formula & space group & system & functional & remark & result \\
\hline
amorphous As37Ge25Zn22Y16 oxide & - & - & ML-r²SCAN & a learned potential made the glass & static dielectric constant 10.8 \\
Al2 Mg3 Rh3 & P6$_{3}$/mcm & - & ML-r²SCAN & - & formation energy -0.65 eV/atom \\
Sr2SmNbO6 & P21/c & - & ML-r²SCAN & - & electronic permittivity by r2SCAN 4.29 \\
Cl6 Cs2 Nb1 & I4/mmm & - & ML-HSE & - & electronic permittivity 3.04 \\
film of rhombohedral BiAlO$_{3}$(11$\bar{2}$0) on rhombohedral Y$_{6}$WO$_{12}$(11$\bar{2}$0) & - & - & ML-r²SCAN+rVV10 & this method failed a lab check & work of separation 1.64 J/m² \\
Sr0.5Pb0.5Zr0.75Ti0.25O3/Sr0.5Pb0.5TiO3 on K0.5Ag0.5TaO3(001) & - & - & an ML model of a dielectric-dependent hybrid with spin–orbit coupling & this method failed a lab check & hole barrier from the first layer into the second -0.04 eV \\
Ba1 F6 Pt1 (143) & Ibam & - & ML-r²SCAN & - & ionization potential 7.62 eV \\
Al1 Mg1 S4 V1 & Imma & - & ML-r²SCAN & - & hole mass 2.79 m_e \\
Au1 Nb1 Rh1 Ru1 (110) & P4$_{2}$/nnm & - & ML-RPBE & - & adsorption energy of H by RPBE -0.56 eV \\
Al25 Ca1 Fe8 & P6$_{3}$/m & - & ML-r²SCAN & - & formation energy -0.22 eV/atom \\
Al1 N1 Ta2 (20$\bar{2}$1) & P6$_{3}$/mmc & - & an ML model of the study of adsorption in HSE06+D4 (starting from r²SCAN's structures) & - & adsorption energy of CO by HSE06+D4 -2.34 eV \\
B2 C2 Ca1 & Cmce & interstitial boron & ML-DD-RSH-CAM & further charges may be stable & transition level above valence band (0/-1) 1.10 eV \\
Co3 Hf4 Ni1 & R$\bar{3}$m & - & ML-r²SCAN & - & plasma frequency 3.80 eV \\
Cs2 H22 Mg3 P4 Si4 (101) & C2/c & - & ML-r²SCAN & - & surface energy 0.13 J/m2 \\
glassy 89.5SiO$_{2}$·7.7Y$_{2}$O$_{3}$·2.8Sc$_{2}$O$_{3}$ & - & - & an ML model of a learned potential & - & density 2.62 g/cm³ \\
As2 Co1 Ga1 O8 & C2/m & neutral oxygen monovacancy, O-rich & ML-HSE & - & formation energy 1.74 eV \\
glassy Si$_{0.82}$La$_{0.18}$O$_{1.389}$N$_{0.347}$ & - & - & ML-HSE & a learned potential made the glass & estimated gap with tail states 4.69 eV \\
Ga6 Rh1 Ti5 & Immm & - & ML-r²SCAN & - & formation energy -0.56 eV/atom \\
Ce1 Ni2 Si2 & I4/mmm & - & ML-r²SCAN & - & shear modulus 73 GPa \\
K2 Ni2 Te4 Y1 & C2/m & - & ML-r²SCAN+rVV10 & - & estimated band gap 0.00 eV \\
Ca8NiIn3 & P63mc & - & ML-r²SCAN & - & plasma frequency 1.41 eV \\
InAlAs (In content 93.75%)/InAlAs (In content 43.75%) heterojunction, (001) orientation, at the in-plane lattice constant of GaSb & - & - & ML-HSE06 with spin–orbit coupling & this method failed a lab check & hole barrier from the first layer into the second 0.08 eV \\
Al2 Ga10 O30 Sc3 Y5 & P4mm & - & ML-r²SCAN, quasi-harmonic to first order & - & mean linear thermal expansion at 300 K by r2SCAN 5.9 10⁻⁶/K \\
glassy Al$_{21}$B$_{14}$N$_{65}$ & - & - & ML-r²SCAN & a learned potential made the glass & formation energy -1.00 eV/atom \\